Values estimated by a neural network for real and hypothetical materials

Formula, Space group, Theory, Reflectance at the dip minimum [%]
NiFe2Te3S3, #15, ML-r²SCAN+rVV10, 44
Co12La4As, #162, ML-DFT-r2SCAN, 52
Al3Pd2La, #63, ML-DFT-r2SCAN, 48
NdCoSb, P63mc, ML-DFT-r2SCAN, 34
Pt2Y2P, #127, ML-DFT-r2SCAN, 44
ZrRhAuGe, R-3m, ML-DFT-r2SCAN, 45
Sn15Zn9TiHf2Sr3, #166, ML-DFT-r2SCAN, 59
TaPd2Cu, P-1, ML-DFT-r2SCAN, 50
Ru2MnCr, #38, ML-DFT-r2SCAN, 61
Zr3PdSc2YSi2, #38, ML-DFT-r2SCAN, 43
TmYb7O16, #187, ML-DFT-r2SCAN, 9
LuScSr2O, #123, ML-r²SCAN+rVV10, 41
AlIn2Ag8, #12, ML-DFT-r2SCAN, 65
Ti2TaSe6, C2/m, ML-r²SCAN+rVV10, 21
Ti2Ni8Ge3Pd3, #65, ML-DFT-r2SCAN, 55
NiAg3Pt2Ca2, #8, ML-DFT-r2SCAN, 49
Cd3NiGa3Ge2, P-62m, ML-DFT-r2SCAN, 66
BaMg6Ga5PdAu, P3m1, ML-DFT-r2SCAN, 57
Rh10Pt12ScY, #111, ML-DFT-r2SCAN, 65
Sc3MgP4, #13, ML-DFT-r2SCAN, 31
Mg6Au5, Immm, ML-DFT-r2SCAN, 77
Ni7In21ZnY23Ge14, #189, ML-DFT-r2SCAN, 49
Pt3Ag2InBa3, #63, ML-DFT-r2SCAN, 39
HfRh, Pm-3m, ML-DFT-r2SCAN, 26